{"compound": "YPbF7", "space_group": "P21", "system": "(001) surface plane, from the bulk band edges", "method": "ML-hybrid DFT (HSE06)", "valence band maximum below the vacuum level [eV]": 11.9}
{"compound": "BiSeBr", "space_group": "Pnma", "system": "(001) surface, from the bulk band edges", "method": "ML-hybrid DFT (HSE06)", "valence band maximum below the vacuum level [eV]": 6.7}
{"compound": "RaGe7P12", "space_group": "R-3", "system": "(70-71) surface plane, from the bulk band edges", "method": "ML-DFT (r2SCAN)", "valence band maximum below the vacuum level [eV]": 5.0}
{"compound": "Sr2Sn2As3P", "space_group": "C2", "system": "(30-1) surface plane, from the bulk band edges", "method": "ML-DFT (r2SCAN)", "valence band maximum below the vacuum level [eV]": 4.3}
{"compound": "Bi24MoSb7Te48", "space_group": "Cm", "system": "(001) surface plane, from the bulk band edges", "method": "ML-hybrid DFT (HSE06)", "valence band maximum below the vacuum level [eV]": 5.0}
{"compound": "AgAl3O5", "space_group": "Pna21", "system": "(211) surface, from the bulk band edges", "method": "ML-hybrid DFT (HSE06)", "valence band maximum below the vacuum level [eV]": 7.4}
{"compound": "AlO(NO3)", "space_group": "Cmme", "system": "(100) surface plane, from the bulk band edges", "method": "ML-DFT (r2SCAN)", "valence band maximum below the vacuum level [eV]": 8.2}
{"compound": "K2GeSe3", "space_group": "P-1", "system": "(11-1) surface plane, from the bulk band edges", "method": "ML-DFT (r2SCAN)", "valence band maximum below the vacuum level [eV]": 4.9}
{"compound": "BaCa2MgSi2O8", "space_group": "P-3m1", "system": "(01-12) surface plane, from the bulk band edges", "method": "ML-hybrid DFT (HSE06)", "valence band maximum below the vacuum level [eV]": 6.5}
{"compound": "KLi2As", "space_group": "Pmmn", "system": "(001) surface plane, from the bulk band edges", "method": "ML-DFT (r2SCAN)", "valence band maximum below the vacuum level [eV]": 1.7}
{"compound": "Mg2CoCr3S8", "space_group": "R-3m", "system": "(10-110) surface plane, from the bulk band edges", "method": "ML-hybrid DFT (HSE06)", "valence band maximum below the vacuum level [eV]": 6.6}
{"compound": "RhPTe", "space_group": "Pca21", "system": "(110) surface plane, from the bulk band edges", "method": "ML-DFT (r2SCAN)", "valence band maximum below the vacuum level [eV]": 5.1}
{"compound": "Ti3N4", "space_group": "I-43d", "system": "(100) surface, from the bulk band edges", "method": "ML-hybrid DFT (HSE06)", "valence band maximum below the vacuum level [eV]": 4.4}
{"compound": "LaInS3", "space_group": "Pnma", "system": "(102) surface, from the bulk band edges", "method": "ML-hybrid DFT (HSE06)", "valence band maximum below the vacuum level [eV]": 6.4}
{"compound": "ZnMg2Sb2", "space_group": "P-3m1", "system": "(10-12) surface, from the bulk band edges", "method": "ML-r2SCAN+rVV10", "valence band maximum below the vacuum level [eV]": 4.3}
{"compound": "Cr11O12", "space_group": "P-1", "system": "(010) surface, from the bulk band edges", "method": "ML-r2SCAN+U", "valence band maximum below the vacuum level [eV]": 3.9}
{"compound": "V(MoO4)F", "space_group": "C2/c", "system": "(001) surface, from the bulk band edges", "method": "ML-r2SCAN+U", "valence band maximum below the vacuum level [eV]": 6.9}
{"compound": "Lu2Zn2O5", "space_group": "C2/c", "system": "(11-1) surface plane, from the bulk band edges", "method": "ML-hybrid DFT (HSE06)", "valence band maximum below the vacuum level [eV]": 6.5}
{"compound": "RbH2AsSe2", "space_group": "Pnma", "system": "(001) surface plane, from the bulk band edges", "method": "ML-DFT (r2SCAN)", "valence band maximum below the vacuum level [eV]": 5.1}
{"compound": "AlRhO3", "space_group": "P63/mmc", "system": "(10-10) surface plane, from the bulk band edges", "method": "ML-DFT (r2SCAN)", "valence band maximum below the vacuum level [eV]": 5.5}
{"compound": "Be2B6O11", "space_group": "P1", "system": "(01-1) surface plane, from the bulk band edges", "method": "ML-hybrid DFT (HSE06)", "valence band maximum below the vacuum level [eV]": 9.3}
{"compound": "strontium metaphosphate (SrP2O6)", "space_group": "P212121", "system": "(010) surface plane, from the bulk band edges", "method": "ML-hybrid DFT (HSE06)", "valence band maximum below the vacuum level [eV]": 10.3}
{"compound": "iron(III) arsenate (FeAsO4)", "space_group": "Cmcm", "system": "(112) surface plane, from the bulk band edges", "method": "ML-hybrid DFT (HSE06)", "valence band maximum below the vacuum level [eV]": 9.1}
{"compound": "Ga2AlSbSe3", "space_group": "Cm", "system": "(12-1) surface plane, from the bulk band edges", "method": "ML-r2SCAN+rVV10", "valence band maximum below the vacuum level [eV]": 5.3}